Machine-learning estimates, not calculations

With estimated r2SCAN+rVV10, we obtain for P63/mmc ZrNi3(10-10) on Pnma SnS(100) (remark: this method failed a lab check: work of separation) a work of separation (WoS) of 1.97 J m-2.
Calculations on the orthorhombic YGe3 (010)/L12 PaIr3 (100) interface with estimated r2SCAN+rVV10 yield a work of separation (WoS) of 5.17 J m-2.
With estimated r2SCAN+rVV10, we obtain for the body-centered cubic Li (100)/cubic Si (100) interface (remark: this method failed a lab check: work of separation) a work of separation (WoS) of 2.01 J m-2.
With estimated r2SCAN+rVV10, we obtain for the NaCl-type NaH (100)/monoclinic TiS3 (001) interface a work of separation (WoS) of 0.36 J m-2.
Calculations on the hexagonal VP (10-10)/trigonal CaMg2N2 (10-11) interface with estimated r2SCAN+rVV10 (remark: this method failed a lab check: work of separation) yield a work of separation (WoS) of 0.83 J m-2.
With estimated r2SCAN+rVV10, we obtain for the monoclinic Cu6Sn5 (001)/cubic CdTe (110) interface (remark: this method failed a lab check: work of separation) a work of separation (WoS) of 0.75 J m-2.
With estimated r2SCAN+rVV10, we obtain for the CsCl-type YAg (100)/cubic Ba3SnO (110) interface a work of separation (WoS) of 1.04 J m-2.
Calculations on the cubic Laves phase NdMg2 (100)/tetragonal SrTiN2 (001) interface with estimated r2SCAN+rVV10 (remark: this method failed a lab check: work of separation) yield a work of separation (WoS) of 1.25 J m-2.
With estimated r2SCAN+rVV10, we obtain for the cubic V3Ge (110)/tetragonal BaTiO3 (110) interface (remark: this method failed a lab check: work of separation) a work of separation (WoS) of 2.57 J m-2.
Calculations on the cubic SrPd2 (110)/CsCl-type ErMg (100) interface with estimated r2SCAN+rVV10 yield a work of separation (WoS) of 3.02 J m-2.
With estimated r2SCAN+rVV10, we obtain for the cubic Cu3TaS4 (100)/NaCl-type TbN (100) interface a work of separation (WoS) of 1.1 J m-2.
With estimated r2SCAN+rVV10, we obtain for the cubic LaS (100)/orthorhombic Cu3Ge (001) interface a work of separation (WoS) of 1.74 J m-2.
Calculations on the TiSi2 (001) (Cmcm)/tetragonal Pt2Si (101) interface with estimated r2SCAN+rVV10 yield a work of separation (WoS) of 2.89 J m-2.
Calculations on the rhombohedral B13C2 (01-12)/MAX-phase V2GaC (0001) interface with estimated r2SCAN+rVV10 yield a work of separation (WoS) of 6.39 J m-2.
Calculations on P4/mmm FePt(101) on P63/mmc Lu(10-11) with estimated r2SCAN+rVV10 yield a work of separation (WoS) of 4 J m-2.
Calculations on Sr (111) deposited on RuO2 (101) (rutile structure) with estimated r2SCAN+rVV10 (remark: this method has passed no lab check, and failed one on pairs that react) yield an interfacial cleavage energy of 2.8 J m-2.
Calculations on the tetragonal Nb5Ge3 (110)/body-centered cubic Li (100) interface with estimated r2SCAN+rVV10 yield a work of separation (WoS) of 2.28 J m-2.
Calculations on P21/m Ir4Si5(001) on P4/mmm TiAl(110) with estimated r2SCAN+rVV10 yield a work of separation (WoS) of 3.5 J m-2.
With estimated r2SCAN+rVV10, we obtain for the cubic ZrRu (100)/orthorhombic WTe2 (001) interface a work of separation (WoS) of 1.84 J m-2.
Calculations on P6/mmm YCu5(10-10) on I4/mmm Gd2BiO2(001) with estimated r2SCAN+rVV10 yield a work of separation (WoS) of 2.4 J m-2.
With estimated r2SCAN+rVV10, we obtain for the full-Heusler Co2MnAl (111)/hexagonal V2AlC (0001) interface a work of separation (WoS) of 5.23 J m-2.
With estimated r2SCAN+rVV10, we obtain for the orthorhombic NiGe (101)/orthorhombic AuSn4 (001) interface a work of separation (WoS) of 1.55 J m-2.
With estimated r2SCAN+rVV10, we obtain for the C-type Gd2O3 (110)/cubic CeO2 (110) interface a work of separation (WoS) of 2.43 J m-2.
With estimated r2SCAN+rVV10, we obtain for the orthorhombic PdSi (011)/rhombohedral GeTe (11-20) interface (remark: this method failed a lab check: work of separation) a work of separation (WoS) of 1.15 J m-2.